Surrogate-model predictions

Task: estimate the ML-estimated r²SCAN+rVV10 result for a HfRu(100)/IrO<sub>2</sub>(110) stack.
Answer: ideal work of separation 6.05 J/m2

Q: What does ML-estimated r²SCAN+rVV10 give for a ScPtSb(110)/Sr<sub>3</sub>BiN(110) stack?
A: The ideal work of separation is 0.85 J/m2.

Task: estimate the ML-estimated r²SCAN+rVV10 result for a RuAl(111)/cubic La(111) stack.
Answer: ideal work of separation 4.36 J/m2

Q: What does ML-estimated r²SCAN+rVV10 give for a Th(100)/BaHCl(001) stack (remark: this method failed a lab check: work of separation)?
A: The ideal work of separation is 0.46 J/m2.